AlAsP (P fraction 0.375)/GaAsSb (Sb fraction 0.4375), (001) orientation, at the in-plane lattice constant of Hg₀.₆₂₅Cd₀.₃₇₅Se
functional: ML-HSE06 + spin-orbit coupling
remark: this method failed a lab check
conduction band step from AlAs₀.₆₂₅P₀.₃₇₅ to GaAs₀.₅₆₂₅Sb₀.₄₃₇₅: -0.13 eV

barium hexafluoronickelate(IV) (112̄0) [R3̄m]/copper gallium diselenide (110) [I4̄2d] heterostructure, fit 2
functional: ML-r2SCAN+rVV10 with HSE06 band edges
valence band step from CuGaSe₂ to BaNiF₆: -3.18 eV

rhombohedral elemental antimony (space group R3̄m), Al as a dilute alloying solute
functional: ML-r2SCAN+rVV10
solution energy relative to the elemental solute: 0.34 eV

monoclinic PrHfF₇ (space group P2₁)
functional: ML-r2SCAN0
remark: 4f levels left out
predicted band gap: 7.71 eV

orthorhombic HgCd₂SeS₂ (space group Cmc2₁), point defect Li_Hg, in the growth limit that most favours this defect
functional: ML-r2SCAN+rVV10 with HSE06 band edges
remark: further charges may be stable
energy of defect formation with the Fermi level at the gap centre: 0.33 eV

a-Ta₀.₂₂Ge₀.₃₄Te₀.₁₆Se₀.₂₈
functional: ML-r2SCAN+rVV10
remark: a learned potential made the glass
density: 6.87 g cm⁻³

Al3Sc(111) on ZrO2(110) (polar orthorhombic hafnia structure)
functional: ML-r2SCAN+rVV10
remark: this method failed a lab check
interface separation energy: 1.53 J/m2

monoclinic SnPtO₂(ONa)₂ (space group P2₁/c)
functional: ML-HSE
predicted band gap: 2.59 eV